Estimates, from a fitted model

For each compound: ML-estimated c lattice parameter [ångströms]; ML-estimated Debye characteristic temperature [K]; ML-estimated volume per atom [Å³/atom]; ML-estimated formation enthalpy [eV per atom]
Sr3FeP3 (P63/m, no. 176) = 6.49 294 25.1 -1.06
CsNiPt6Br (P312, no. 149) = 7.79 183 19.88 -0.23
RbLaTeSe (R-3m, no. 166) = 28.78 182 36.8 -1.85
Ir0.5Co0.5O2 (P42/mnm, no. 136) = 4.395 453 10.38 -0.95
Nd3S(ClO2)3 (P63/m, no. 176) = 5.67 325 16.30 -3.00
P4/nmm Hf0.3Mg0.7Ge0.92Te = 14.14 262 23.1 -0.67
Ge1.98Bi0.02TeSe (R3m, no. 160) = 20.28 188 25.4 -0.21
MgNiSm (P-62m, no. 189) = 3.865 241 21.4 -0.27
P4/mnc K5NaCr4Cl2O12 = 8.88 267 18.37 -1.99
AgCrTe2 (P-3m1, no. 164) = 13.92 145 24.8 -0.32
GdCo2B1.8Al0.2 (I4/mmm, no. 139) = 10.75 452 12.48 -0.52
Eu3P6O6B8 (P-3, no. 147) = 9.12 400 14.60 -1.74
I-42m Li2SrGeO4 = 7.06 490 11.74 -2.54
Li2LaNb2O7 (I4/mmm, no. 139) = 20.52 487 12.03 -3.00
I-42d LiAlS2 = 10.07 419 19.59 -1.50
Bi0.9In0.1SbTeSe2 (R-3m, no. 166) = 36.76 176 29.1 -0.26
P4/nmm NdO0.54F0.46BiS2 = 13.44 228 21.8 -1.91
YAsS4 (I41/amd, no. 141) = 9.52 285 23.4 -1.02
Ba6Re2SN5.8Al0.2 (R-3, no. 148) = 10.67 202 23.3 -1.07
CrTaGeN (P63/mmc, no. 194) = 13.34 381 12.48 -0.58
I4/mmm LaSiSc = 12.80 309 25.2 -0.73
P4/nmm Yb0.05Ba0.95HBr = 9.00 202 25.7 -1.70
Cd(AlC)2 (P-3m1, no. 164) = 7.19 536 12.40 -0.05
P-6m2 Ru3N = 4.289 416 11.74 0.05